These calculated values have been blurred a little, so none is exact

Substitutional Sc on the Hf sublattice next to a V_O vacancy in monoclinic HfO2 was studied in approximate HSE06, where its reaction energy gain for Sc_Hf(-1) + v_O(-1) → Sc_Hf–v_O(-2) equals -0.79 eV. Ga replacing a Si atom next to Mg at a Si site in 4H-SiC (P63mc) was studied in approximate HSE06, where its binding energy (positive if they attract) (Fermi level at the conduction band's bottom) equals -0.68 eV.